## La12NbSb3O28 (C2/m, No. 12), Sb and Nb on each other's sites, charge: 0
ML-DFT (r2SCAN) results
formation energy of a pair of neighbouring anti-site defects: -0.18 eV